Estimated by a model fitted to DFT

Crystal  Method  Remark  Work of separation [J/m²]
cubic Pd₁₆S₇ (110) covered by rutile-type IrO₂ (100)  ML-r²SCAN+rVV10  -  2.41
orthorhombic Ru₅Si₃ (010) covered by tetragonal TiH₂ (101)  ML-r²SCAN+rVV10  -  3.11
P4/mmm FePt(100) on Pnma YFeO3(100)  ML-r²SCAN+rVV10  this method failed a lab check: work of separation  2.35
trigonal BaMg₂Bi₂ (10-11) covered by TaN (11-20) [P-62m]  ML-r²SCAN+rVV10  this method failed a lab check: work of separation  1.12
Cmcm ZrSi2(010) on Pnma Ru2Si(010)  ML-r²SCAN+rVV10  -  4.46
I41/amd Mo2N(100) on P-3m1 Ag2F(10-10)  ML-r²SCAN+rVV10  -  2.19
orthorhombic TiSi (110) covered by tetragonal Mo₂N (101)  ML-r²SCAN+rVV10  -  4.41
trigonal MgBe₂N₂ (0001) covered by TaN (10-11) [P-6m2]  ML-r²SCAN+rVV10  this method failed a lab check: work of separation  1.93
Be (0001)/PbF₂ (111) interface  ML-r²SCAN+rVV10  this method failed a lab check: a work of adhesion's change between two substrates  0.82
Fm-3m NdTe(100) on Im-3m Na(110)  ML-r²SCAN+rVV10  -  0.48
monoclinic TaON (100) covered by ferroelectric orthorhombic HfO₂ (100)  ML-r²SCAN+rVV10  -  3.2
tetragonal AgYTe₂ (100) covered by hexagonal Mo₂GaC (10-12)  ML-r²SCAN+rVV10  this method failed a lab check: work of separation  1.09